Neural-network predictions (not first-principles results):

[ML-DFT (r2SCAN)] Nb6C5 on Si(110), with segregated Al: interface energy = 0.88 J/m²
[an ML model of a learned potential] glassy LaSiTiOxNy (La:Si:Ti = 47:39:14, O:N = 64:36): density = 4.87 g/cm³
[ML-DFT (r2SCAN)] hexagonal Zr-Pd-Rh-Zn compound Zr3Pd2RhZn3 (P-62m, no. 189): plasma frequency = 3.26 eV
[ML-r2SCAN+rVV10 with HSE06 band edges] Ag(110)/1L-InSe contact (remark: this method failed a lab check): electron barrier = 0.10 eV
[ML-HSE06 + SOC] GaAs0.375P0.625/AlAs0.0625P0.9375 on GaAs(001) (remark: this method failed a lab check): electron barrier from the first layer into the second = -0.52 eV
[ML-r2SCAN+rVV10 with HSE06 band edges] hexagonal Pr(0001) deposited on orthorhombic SiS2(010) (remark: this method failed a lab check; 4f levels left out): electron barrier = 1.51 eV
[ML-r2SCAN+rVV10] trigonal yttrium copper iodide (YCuI) (P-3m1, no. 164): energy of formation = -0.88 eV per atom
[ML-r2SCAN with HSE06 band edges] triclinic ordered Mg0.25Hg0.75As4 (P1, no. 1), point defect Al_Mg, under the most favorable growth conditions for the defect (remark: further charges may be stable): formation energy with Fermi level in mid gap = 0.46 eV
[ML-r2SCAN+rVV10] tetragonal zinc indium gallium telluride (ZnInGaTe4) (I-4, no. 82): mean electron mass = 0.33 electron masses
[ML-DFT (r2SCAN)] triclinic Cu1 Eu1 Ga36 Ni17 Sn5 (P1, no. 1), (010) surface plane: adsorption energy of CO by r2SCAN = -1.42 eV
[ML-r2SCAN0] hexagonal As1 O4 Y1 (P6_222, no. 180): static permittivity = 8.1
[ML-hybrid DFT (HSE06)] YCuSe2 (C2/m): estimated band gap = 1.97 eV
[ML-hybrid DFT (HSE06)] tetragonal Be2 C1 N2 O1 (P-4m2, no. 115): estimated band gap = 4.42 eV
[ML-r2SCAN+U] triclinic Ba1 Cu1 O10 Si4 (P-1, no. 2): hole mass = 18.9 m_e
[ML-DFT (r2SCAN)] rhombohedral Sr-Sc-Y-Au compound SrSc2YAu4 (R-3m, no. 166), (10-11) surface plane: work function = 3.02 eV
[ML-r2SCAN+rVV10] monolayer GeS on Pd(100): unrelaxed work of separation = 2.96 J/m²
[ML-r2SCAN+rVV10 with HSE06 band edges] monoclinic ordered ZnTe0.5S0.5 (Cm, no. 8), point defect S_Zn (remark: further charges may be stable): transition level above valence band (+1/0) = 0.21 eV
[ML-DFT (r2SCAN)] orthorhombic Ba-Ag-Al compound Ba3Ag4Al4 (Immm, no. 71), point defect v_Ba^0, barium chemical potential at its upper limit: defect formation energy = 2.49 eV
[ML-r2SCAN+rVV10] amorphous La38Ti29Ge27N6 oxide (remark: a learned potential made the glass): formation energy = -3.04 eV/atom
[ML-r2SCAN and r2SCAN+rVV10] BaAg2SiSe4 (C2): static permittivity = 12.0
[ML-hybrid DFT (HSE06)] tetragonal calcium lead telluride (CaPb4Te5) (I4/m, no. 87): estimated band gap = 1.56 eV
[ML-r2SCAN+rVV10 with HSE06 band edges] monolayer HfSe2 on Tl(10-10) (remark: this method failed a lab check): electron barrier = 0.18 eV
[ML-r2SCAN+rVV10] film of tetragonal SmSF(001) on H-phase Ti2AlN(0001) (remark: this method failed a lab check): work of separation = 2.66 J/m²
[ML-r2SCAN+U and PBEsol+U] triclinic Ir1 Mg3 O12 Ta2 Y2 (P-1, no. 2): electronic permittivity = 5.16